Surrogate-model predictions

surrogate HSE06 gives a complex of Ag occupying one Si site and one Mg atom in place of a host Si atom at nearest-neighbour separation in 4H-SiC (P63mc) a complex binding energy, Ag_Si(0) + Mg_Si(-1) → Ag_Si–Mg_Si(-1) of 0.36 eV.

estimated HSE06 predicts that La on Zr's site next to W on Zr's site in baddeleyite (ZrO2) has a binding energy (positive if they attract) (between neutral defects) of 3.19 eV.

ML-HSE06 predicts that the 1NN complex of Hf occupying one Si site with interstitial Co in silicon has a complex binding energy, Hf_Si(0) + Co_i(+1) → Hf_Si–Co_i(+1) of 0.24 eV.

ML-estimated HSE06 predicts that the Sn_Ga-Li_i complex in wurtzite GaN has a Fermi-level-dependent binding energy at the conduction band's bottom of -0.13 eV.

ML-predicted HSE06 predicts that Sn on Ti's site next to interstitial Fe in rutile TiO2 has a complex binding energy, Sn_Ti(0) + Fe_i(+3) → Sn_Ti–Fe_i(+3) of 0.01 eV.

ML-predicted HSE06 gives Se on N's site next to Y on Al's site in wurtzite AlN a binding energy in the neutral charge state of 0.27 eV.

ML-HSE06 predicts that the K_i defect and a single Ga atom replacing Mo side by side in 2H-MoS2 (P63/mmc) has a binding energy with the Fermi level at mid-gap of 1.02 eV.

ML-predicted HSE06 predicts that the Hf_Be-W_Be complex in wurtzite BeO has a binding energy (positive if they attract) (Hf_Be(-2) + W_Be(-2) → Hf_Be–W_Be(-4)) of 1.36 eV.